Crystal & Space group & Method & Hole effective mass m$_p$* [m₀] \\
\hline
CaLiSi$_2$O$_6$ & C2/c & ML-r²SCAN & 6.6 \\
K$_2$PtIBr$_3$ & Amm2 & ML-r2SCAN+rVV10 & 2.81 \\
Ni3MoO7 & C2 & ML-r2SCAN+U & 5.0 \\
C10H8O6Zn & C2/c & ML-r2SCAN+rVV10 & 6.6 \\
Ag$_3$TaS$_4$ & Pmn2$_1$ & ML-r²SCAN & 1.30 \\
Tl2OsBr6 & I4/mmm & ML-r2SCAN+rVV10 & 2.93 \\
Hg$_3$SbAsS$_3$ & P2$_1$/c & ML-r2SCAN+rVV10 & 0.96 \\
Sr$_3$LaMnVO$_8$ & Amm2 & ML-r2SCAN+U & 3.3 \\
RbTe & Pnma & ML-r2SCAN+rVV10 & 1.07 \\
MnInZrF$_7$ & P-1 & ML-r2SCAN+U & 5.8 \\
Ti$_3$Mn$_3$SiTe$_7$S & Imm2 & ML-r2SCAN+rVV10 & 1.66 \\
ZnScMoS4 & Imma & ML-r²SCAN & 1.53 \\
K$_2$InMo$_4$RhO$_{16}$ & I4mm & ML-r²SCAN & 8.8 \\
Cu$_2$ScZnO$_4$ & P-3m1 & ML-r2SCAN+U & 3.5 \\
Cs$_2$AuI$_5$ & I4mm & ML-r2SCAN+rVV10 & 0.61 \\
Y$_2$TeO$_6$ & P2$_1$/c & ML-r²SCAN & 7.3 \\